Approximate values: calculated results with some random noise added.

In the approximate r²SCAN with HSE06 band edges description of the Si(100)–Ti5Si3 interface, with segregated Sn (remark: this method failed its lab check), the Schottky barrier to the conduction band is 0.55 eV.
The approximate r²SCAN with HSE06 band edges prediction for the Schottky barrier to the conduction band of the 6H-SiC(000-1)–Nb3Pt interface (remark: this method failed its lab check) is about 0.95 eV.
With exchange and correlation described by approximate r²SCAN+rVV10 with HSE06 band edges, the Schottky barrier to the conduction band for a film of cubic LaRh2(100) on cubic RuS2(100) (remark: this method failed a lab check: a barrier's change between two metals on one substrate) is 0.2 eV.
The table lists the approximate r²SCAN+rVV10 with HSE06 band edges Schottky barrier to the conduction band for a film of tetragonal NbAs(001) on cubic C(100) (remark: this method failed a lab check: a barrier's change between two metals on one substrate) as 3.68 eV.
What does approximate r²SCAN+rVV10 with HSE06 band edges give for the Schottky barrier to the conduction band of a film of orthorhombic Cu3Sn(100) on tetragonal CuGaTe2(110) (remark: this method failed a lab check: a barrier's change between two metals on one substrate)? about 0.32 eV.
Within approximate r²SCAN with HSE06 band edges, the Schottky barrier to the conduction band for the AlGaAs2(001)–NbB2 interface (remark: this method failed a lab check: a barrier's change between two contacts on one III–V crystal; this method failed a lab check: a barrier's change between two nitrides or other such compounds on Si or Ge) comes to 0.75 eV.
Modelling Ni3Si on ZnO(10-10) (remark: this method failed its lab check) with approximate r²SCAN with HSE06 band edges, one finds that the Schottky barrier to the conduction band is 0.25 eV.
Entry for the interface between Ir(111) and Ga2O3(0001) (corundum type): approximate r²SCAN+rVV10 with HSE06 band edges Schottky barrier to the conduction band = about 2.47 eV.
Based on approximate r²SCAN+rVV10 with HSE06 band edges, the Schottky barrier to the conduction band for the interface between Ir(001) and HfO2(210) (polar orthorhombic hafnia type) is estimated at 3.19 eV.
In approximate r²SCAN+rVV10 with HSE06 band edges, the Schottky barrier to the conduction band associated with the interface between In(101) and Ca-terminated orthorhombic perovskite-structured CaSnO3(010) is 0.18 eV.
Approximate r²SCAN with HSE06 band edges Schottky barrier to the conduction band for the AlGaAs2(001)–LaRu2 interface (remark: this method failed its lab check): about 0.45 eV.
The approximate r²SCAN+rVV10 with HSE06 band edges data give the Schottky barrier to the conduction band for P6/mmm YCo5(0001) on R-3 MgTiO3(0001) (remark: this method failed a lab check: a barrier's change between two metals on one substrate) as 1.07 eV.
Note on a film of tetragonal Sr2Nb5O9(001) on orthorhombic LaYO3(100) (remark: this method failed a lab check: a barrier's change between two metals on one substrate): Schottky barrier to the conduction band with approximate r²SCAN+rVV10 with HSE06 band edges is 2.5 eV.
The Schottky barrier to the conduction band for Ta5B6 on O-terminated diamond(001) (remark: this method failed its lab check), according to approximate r²SCAN with HSE06 band edges, is 3.92 eV.
Checked the approximate r²SCAN+rVV10 with HSE06 band edges Schottky barrier to the conduction band for a film of cubic PrCd(100) on tetragonal AlInAs2(001) [zincblende (100)] (remark: this method failed a lab check: a barrier's change between two metals on one substrate; 4f levels left out) and got about 0.3 eV.
